Properties predicted by machine learning for real and hypothetical materials (not first-principles results)

When GaMgSr (space group P-62m, no. 189) is calculated with ML-r2SCAN, the imaginary part of the dielectric constant due to interband transitions at 0.5 eV is 43.5.
We ran ML-r2SCAN on La11Al2Co2Ir2Rh (space group Cmmm) and found that its imaginary part of the dielectric constant due to interband transitions at 0.5 eV is 65.
When BeAlMn6La2 (space group R-3m, no. 166) is calculated with ML-r2SCAN, the imaginary part of the dielectric constant due to interband transitions at 0.5 eV is 67.
When V3Fe3SiSn3 (space group F-43m, no. 216) is calculated with ML-r2SCAN, the imaginary part of the dielectric constant due to interband transitions at 0.5 eV is 28.8.